ML estimates for real and hypothetical materials (not simulated directly)

Compound	Symmetry	Theory	Result
CsRb4HIrSeO9	P21/c	ML-DFT-r2SCAN	ε∞ 3.10
Ba16Na2Sn3Bi8O41	Pnma	ML-DFT-r2SCAN	optical dielectric constant calculated with r2SCAN 4.76
orthorhombic Ba9GaB6PtO21	Pmmn	ML-DFT-r2SCAN	ε∞ 3.73
Ti7CoO16	I4/m	ML-B3LYP	ε∞ 6.58
tetragonal spinel Cr2CuO4	-	ML-DFT-HSE06	ε∞ 5.52
NaSr2PuO6	P21/c	ML-HSE06, on the structure from r2SCAN	ε∞ 3.72
triclinic Nb2In2O7	P1	ML-DFT-HSE06	ε∞ 5.48
rhombohedral ZnBa3O4	R-3c	ML-DFT-r2SCAN	ε∞ 4.02
orthorhombic GaInRa2O5	Cmc21	ML-DFT-HSE06	ε∞ 3.79
La2LuVO6	P21/c	ML-DFT-HSE06	ε∞ 4.41
ZnAl3GeN5	Pmn21	ML-DFT-r2SCAN	ε∞ 4.66
TaNbO5	Pnma	ML-HSE06, on the structure from r2SCAN+rVV10	electronic contribution to the relative permittivity at the HSE06 level 3.82
rhombohedral ordered Ba0.75Ca0.25O	R-3c	ML-r2SCANh	ε∞ 3.75
orthorhombic LiH2PO3	Pna21	ML-DFT-r2SCAN	ε∞ 2.27
tetragonal Sc2ZnTe4	I-4	ML-r2SCAN and r2SCAN+rVV10	ε∞ 7.83
Mg2(SeO3)F2	Pnma	ML-DFT-HSE06	ε∞ 2.62